Surrogate-model predictions

| Crystal | Functional | Remark | Ideal work of separation (W_sep) [J m⁻²] |
|---|---|---|---|
| ZrC(100) [Fm-3m] deposited on CaMg2Sb2(0001) [P-3m1] | ML-estimated r²SCAN+rVV10 | this method failed a lab check: work of separation | 0.96 |